The following values are all machine-learning estimates of the named functional's results, rather than calculations or measurements. Some random noise has been added.

As for a complex of one vacancy and four S on adjoining lattice sites in Ge with S at an interstitial site attached (remark: all defects neutral), the interstitial-to-cluster binding energy with ML-predicted HSE06 comes out at about 1.7 eV.
For the NSn3V complex in Si, ML-predicted HSE06 gives the cluster binding energy (isolated neutral vacancy and dopants minus the neutral cluster) as 4.67 eV.
With exchange and correlation described by ML-predicted HSE06, the neutral-pair binding energy for Se substituting for Si immediately neighbouring a single F interstitial in silicon is 1.67 eV.
In ML-predicted HSE06, the total neutral-cluster binding energy associated with a complex of one vacancy and three S and one Al on adjoining lattice sites in Ge (Fd-3m) is about 6.3 eV.
In the case of Cr at an interstitial site trapped by a vacancy with two Si on neighbouring lattice sites in Ge (Fd-3m), the sequential binding energy (energy with which the preformed neutral cluster holds one further neutral interstitial) from ML-predicted HSE06 is 4.1 eV.
Using ML-predicted HSE06, we find that the defect-defect binding energy for the nearest-neighbour pair of the Cd-on-Si substitution and substitutional Na in silicon (remark: all defects neutral) is 1.5 eV.
What does ML-predicted HSE06 give for the overall binding energy of a cluster of one B and one As substituted next to a vacancy in germanium (remark: all defects neutral)? 1.42 eV.
For the Mn interstitial attached to the vacancy-dopant cluster Se4V in germanium (remark: all defects neutral), the stepwise interstitial binding energy at the ML-predicted HSE06 level of theory is about 1.2 eV.
With exchange and correlation described by ML-predicted HSE06, the binding energy (separated minus paired, all defects neutral) for substitutional In on the Ge site paired with an extra W atom between lattice sites at nearest-neighbour distance in SiGe, ordered as zinc blende (the real alloy is random) is 1.15 eV.
If you need the neutral-pair binding energy for interstitial Ni with the Cu interstitial as its nearest neighbour in SiGe, ordered as zinc blende (the real alloy is random), ML-predicted HSE06 gives about 0.4 eV.
Applied to the Cd_Ge substitutional defect and the Sc_Ge substitutional defect side by side in SiGe (F-43m), ML-predicted HSE06 gives the binding energy (neutral pair relative to its separate neutral parts, positive if bound) as about 0.55 eV.
In the case of a single Br atom replacing Ge in the first coordination shell of the Be_Ge substitutional defect in Ge (remark: all defects neutral), the binding energy from ML-predicted HSE06 is 1.73 eV.
The ML-predicted HSE06 number for the interstitial-to-cluster binding energy of the complex formed when one Zr atom in an interstitial position joins a vacancy decorated with one As on adjacent substitutional sites in Si (Fd-3m) (remark: all defects neutral) is 3.0 eV.
For germanium containing substitutional Cd on the Ge site and an extra Cr atom between lattice sites as nearest neighbours, ML-predicted HSE06 gives the defect-pair binding energy (all species neutral, positive for attraction) as 1.6 eV.
The short answer is that the ML-predicted HSE06 trapping energy (energy released when the neutral cluster binds one more neutral interstitial) for a vacancy whose nearest neighbours include three Se in silicon after capturing Li at an interstitial site is 1.6 eV.
With exchange and correlation described by ML-predicted HSE06, the neutral-pair binding energy (positive when the pair is more stable than its separate neutral parts) for SiGe containing an extra Ru atom between lattice sites and Ru at an interstitial site as nearest neighbours is 0.9 eV.
Within the ML-predicted HSE06 approximation, the neutral-state binding energy for the Fe interstitial adjacent to Cu substituting for Ge in germanium takes the value 1.6 eV.
